Throughout this document, values are a machine-learned model's estimates of what the named functional would produce, not calculations or measurements. Some random noise has been added.

Our ML-estimated r2SCAN estimate of the interface segregation energy for an extra Cl atom between lattice sites placed at the a-Tm0.9Zn0.1O1.45-on-Ge(001) interface (remark: an idealized interface; a learned potential made the glass) is -1.4 eV.
The interfacial dopant segregation energy for the Sb_Si substitutional defect placed at the YZn-on-Si(001) interface (remark: an idealized interface), according to ML-estimated r2SCAN, is about -1.7 eV.
When Al on the Si sublattice at the plane of contact between Mo2C (ζ-Fe2N type) and Si(110) (remark: an idealized interface) is treated with ML-estimated r2SCAN, the segregation energy (negative when the best interface site is more stable than a site inside the semiconductor) is -0.96 eV.
If you need the overall binding energy for the vacancy-centred ZnAl2V cluster in diamond cubic Si (Fd-3m) (remark: all defects neutral), ML-estimated HSE06 gives 4.1 eV.
Applied to the Nb(110)/Ta-terminated tungsten carbide-structured TaN(0001) interface with 12.4 O atoms per square nanometre (remark: this method has passed no lab check, and failed one on pairs that react), ML-estimated r2SCAN+rVV10 gives the work of separation (relaxed separated slabs minus the joined interface, per unit area, with the impurity on its preferred side) as 1.83 J m-2.
ML-estimated r2SCAN interface segregation energy (referenced to the dopant inside the semiconductor, negative if the best interface site attracts it) for Mo at an interstitial site at the interface between TaSi2 and Ge(111) (remark: an idealized interface): -3.8 eV.
The entry for Li at an interstitial site at the plane of contact between Nb3Ge and Si(111) (remark: an idealized interface) records the ML-estimated r2SCAN interface segregation energy (referenced to the dopant inside the semiconductor, negative if the best interface site attracts it) as -0.6 eV.
The ML-estimated r2SCAN work of separation (relaxed, with the impurity staying on whichever surface gives the lower energy) for the Ta(110)-on-tetragonal zirconia-structured ZrO2(101) interface carrying Zr impurities at 2.9e14 cm⁻² (remark: not checked against measurements) is about 0.7 J m-2.
Q: What is the ML-estimated r2SCAN bulk-to-interface segregation energy for the Co interstitial sitting between the C49-TiSi2 film and the SiGe(110) surface (remark: an idealized interface)? A: about -3.0 eV.
